Properties predicted by machine learning for known or invented materials (not calculations):

Compound	Space group	Theory	Imaginary part of the interband dielectric function at 3 eV
monoclinic Ti-Nb-V compound TiNb3V	P2_1/m	ML-r²SCAN	18.8
monoclinic Sr-Pd-Au compound SrPdAu11	C2/m	ML-r²SCAN	9.3